Surrogate-model predictions

Formula & Method & Remark & Work of separation [J/m²] \\
\hline
P63/mcm Y5Si3 (10-10) on a P-3m1 dititanium oxide (0001) substrate & ML-estimated r2SCAN+rVV10 & - & 3.3 \\
Pm-3m TmIn3 (100) on a P4/mbm V3B2 (100) substrate & ML-estimated r2SCAN+rVV10 & - & 3.3 \\
Cmcm hafnium pentatelluride (010) on a P4/mmm CoPt (101) substrate & ML-estimated r2SCAN+rVV10 & - & 1 \\
Pm-3m TmAu (110) on a Fm-3m yttrium nitride (100) substrate & ML-estimated r2SCAN+rVV10 & this method failed a lab check: work of separation & 1.6 \\
P4/mmm Sr2Nb5O9(001) on P-4m2 InGaP2(100) [zincblende (110)] & ML-estimated r2SCAN+rVV10 & this method failed a lab check: work of separation & 0.9 \\
R-3c Ti2O3(0001) on P-3m1 PtSe2(0001) & ML-estimated r2SCAN+rVV10 & - & 1.5 \\
P-3m1 titanium diselenide (0001) on an I4/mcm dimolybdenum boride (101) substrate & ML-estimated r2SCAN+rVV10 & - & 1.9 \\
I-4 Ti3Ge (110) on a Fd-3m MgCu2 (111) substrate & ML-estimated r2SCAN+rVV10 & - & 3 \\
Pm-3m Cu3Au (100) on a C2/m Hf2Te (001) substrate & ML-estimated r2SCAN+rVV10 & - & 1.9 \\
P-3m1 Cs2PtC2 (10-10) on a Pmc21 AlGaN2 (100) [wurtzite (11-20)] substrate & ML-estimated r2SCAN+rVV10 & - & 0.6 \\
P-3m1 magnesium chloride (0001) on a Fm-3m strontium oxide (100) substrate & ML-estimated r2SCAN+rVV10 & - & 0.2 \\
P63/mmc copper(II) sulfide (0001) on a R-3c aluminum fluoride (0001) substrate & ML-estimated r2SCAN+rVV10 & this method failed a lab check: work of separation & 0.6 \\
Pnma GdScO3(001) on P21/c LaTaO4(100) & ML-estimated r2SCAN+rVV10 & - & 1.7 \\
P4/nmm Ta2Se (001) on a P63/mmc Pm (0001) substrate & ML-estimated r2SCAN+rVV10 & - & 1.5 \\
P6/mmm zirconium diboride (10-11) on a P63/mmc cobalt (0001) substrate & ML-estimated r2SCAN+rVV10 & - & 4.1 \\
Im-3m Ir3Ge7 (110) on an Im-3m molybdenum (110) substrate & ML-estimated r2SCAN+rVV10 & - & 3.9 \\
Pm-3m scandium trialuminide (110) on a P-4m2 AlInAs2 (001) [zincblende (100)] substrate & ML-estimated r2SCAN+rVV10 & this method failed a lab check: work of separation & 1.7 \\
Pbam Ti9Se2 (010) on a Fd-3m YIr2 (100) substrate & ML-estimated r2SCAN+rVV10 & - & 3.1 \\
Pbam Ru5Si3 (010) on a Pmc21 AlGaN2 (100) [wurtzite (11-20)] substrate & ML-estimated r2SCAN+rVV10 & this method failed a lab check: work of separation & 2.4 \\
P63/mmc vanadium aluminum carbide (0001) on an I4/mmm molybdenum disilicide (110) substrate & ML-estimated r2SCAN+rVV10 & - & 5.1 \\
P-3m1 tantalum hemicarbide (01-11) on a P6/mmm YCu5 (10-10) substrate & ML-estimated r2SCAN+rVV10 & - & 2.9 \\
P4/mmm TiAl(001) on P-4m2 HgCdTe2(001) [zincblende (100)] & ML-estimated r2SCAN+rVV10 & this method failed a lab check: work of separation & 2.8 \\
Pmn21 tantalum iridium telluride (001) on a P-6m2 tungsten mononitride (0001) substrate & ML-estimated r2SCAN+rVV10 & - & 1.6 \\
Fm-3m lanthanum dihydride (111) on a Cmcm barium zinc oxysulfide (110) substrate & ML-estimated r2SCAN+rVV10 & this method failed a lab check: work of separation & 1.6 \\
P4bm Ba2TiSi2O8 (110) on a P63/mmc potassium antimonide (0001) substrate & ML-estimated r2SCAN+rVV10 & - & 1.1 \\
P63/mmc ruthenium (0001) on a Cmc21 barium zinc fluoride (110) substrate & ML-estimated r2SCAN+rVV10 & this method failed a lab check: work of separation & 0.7 \\
P63/mmc lanthanum (0001) on a P21/m Nb2Se3 (10-1) substrate & ML-estimated r2SCAN+rVV10 & - & 1.8 \\
I4/mmm diplatinum silicide (100) on a Fm-3m diiridium phosphide (100) substrate & ML-estimated r2SCAN+rVV10 & - & 4.2 \\
P63/mmc osmium (0001) on a P6322 nickel nitride (0001) substrate & ML-estimated r2SCAN+rVV10 & - & 5.7 \\
interface between Al3Sc (111) and vanadium carbide (001) & ML-estimated r2SCAN+rVV10 & this method has passed no lab check, and failed one on pairs that react & 2.3 \\
I4/m Ti5Te4 (110) on a P6/mmm hafnium diboride (10-11) substrate & ML-estimated r2SCAN+rVV10 & - & 1.4 \\
Cmcm YGe3(001) on Im-3m Mo(110) & ML-estimated r2SCAN+rVV10 & - & 3.4 \\